At the ML-DFT-r2SCAN level, hydrated lime [P-42m] shows a ∂Eg/∂p of 79 meV/GPa.
At the ML-DFT-HSE06 level, MgTiCoO4 [P1] shows a sub-bandgap reflectance of 0.121.
According to ML-DFT-r2SCAN, La2O2(TiN2) [P-3m1] has an electron polaron stabilization energy of 119 meV.
At the ML-DFT-r2SCAN level, intermetallic TaMg [Cmcm] shows an average volume per atom of 19.7 A^3/atom.